Estimated by a model fitted to DFT

{"formula": "3C-SiC", "case": "Sc-on-Si substitution next to a single Si vacancy", "xc": "ML-predicted HSE06", "binding energy of the complex formed via Sc_Si(-1) + v_Si(0) → Sc_Si–v_Si(-1) [eV]": 0.28}
{"formula": "zinc-blende ZnS", "case": "Na_Zn substitutional defect and Te occupying one S site on neighbouring sites", "xc": "ML-HSE06", "binding energy (positive if they attract) (Na_Zn(-1) + Te_S(+1) → Na_Zn–Te_S(0)) [eV]": 0.75}
{"formula": "cubic Sc2O3", "case": "N on the O site next to substitutional Na on the Sc sublattice", "xc": "surrogate HSE06", "binding energy (positive if they attract) (N_O(0) + Na_Sc(-2) → N_O–Na_Sc(-2)) [eV]": 0.13}
{"formula": "α-Al2O3", "case": "Zr at a site normally held by Al adjacent to one Fe atom in place of a host Al atom", "xc": "ML-predicted HSE06", "binding energy (positive if they attract) (between neutral defects) [eV]": 2.9}
{"formula": "HfZrO4", "case": "P in interstitial configuration carrying total charge +3, ordered ferroelectric", "xc": "ML-r2SCAN", "energy barrier for diffusion (excluding formation) [eV]": 1.45}
{"formula": "Ga2O3", "sg": "C2/m", "case": "niobium migration by the vacancy mechanism, β-phase, on Ga's site, paired with a vacancy of Ga, charge -3", "xc": "ML-estimated r2SCAN", "migration energy [eV]": 2.53}
{"formula": "In0.5Ga0.5As, with In and Ga in alternate (001) planes (the real alloy is mostly random)", "case": "Zr_Ga substitutional defect with Ta at a site normally held by In as its nearest neighbour", "xc": "estimated HSE06", "remark": "shallow levels aren't counted", "transition level above valence band (+3/+2) [eV]": 0.07}
{"formula": "bixbyite In2O3", "case": "O vacancy paired with interstitial Li", "xc": "estimated HSE06", "remark": "shallow levels aren't counted", "+2/+1 level, VBM-referenced [eV]": 2.27}
{"formula": "zinc-blende InP", "case": "one Li atom in an interstitial position and an interstitial Fe atom side by side", "xc": "ML-HSE06", "binding energy in the neutral charge state [eV]": 0.17}
{"formula": "cassiterite (SnO2)", "case": "single Cl interstitial in the first coordination shell of the K_i defect", "xc": "estimated HSE06", "binding energy of the +2 complex [eV]": -0.09}
{"formula": "quartz-type GeO2", "case": "nearest-neighbor pair of a Se_O substitution and silver substituting for germanium", "xc": "estimated HSE06", "binding energy (attraction positive) for Ag_Ge(+1) + Se_O(+2) → Ag_Ge–Se_O(+3) [eV]": 4.36}
{"formula": "bulk 2H-WSe2", "case": "substitutional Ca on the W site adjacent to a single C interstitial", "xc": "surrogate HSE06", "complex binding energy for total charge 0 [eV]": 2.36}
{"formula": "Au", "case": "Ta_Au–V_Au pair, fcc", "xc": "ML-predicted r2SCAN", "migration barrier [eV]": 1.01}
{"formula": "wurtzite GaN", "sg": "P63mc", "case": "one F atom in place of a host N atom next to an interstitial Be atom", "xc": "surrogate HSE06", "fixed-charge binding energy (q = +4) [eV]": -1.8}
{"formula": "crystalline InGaZnO4, with Ga and Zn ordered in rows", "case": "interstitial W atom in the +3 charge state", "xc": "ML-r2SCAN", "rate-limiting migration barrier [eV]": 1.22}
{"formula": "cubic Y2O3", "case": "substitutional Sc on the Y site with substitutional Hf on the Y site as its nearest neighbour", "xc": "estimated HSE06", "remark": "shallow levels aren't counted", "+2/+1 thermodynamic level (from VBM) [eV]": 0.34}